amorphous silicon boron scandium oxynitride (Si0.79B0.12Sc0.09O0.256N1.092) by ML-r2SCAN with HSE06's shift (remark: a learned potential made the glass; this method failed a lab check) => estimated E_g (Tauc) 4.19 eV
Ba4CaTe5 (R-3m) by ML-hybrid DFT (HSE06) => high-frequency relative permittivity 5.43
Y2AsSe (R-3m), (10-14)-oriented surface by ML-r2SCAN+rVV10 => workfunction 2.83 eV
La2Y2Al13 (P321), (10-10)-oriented surface by ML-DFT (r2SCAN) => surface energy σ 1.08 J m-2